Estimated by a model fitted to DFT

compound, symmetry, case, method, remark, result
wurtzite ZnO, P63mc, C on Zn's site next to a vacancy of Zn, ML-HSE06, shallow levels aren't counted, (+2/+1) thermodynamic transition level above the valence band edge 0.09 eV
rutile TiO2, -, "diffusion of the As_O-V_O complex, charge state +1", ML-r²SCAN, -, migration barrier 1.81 eV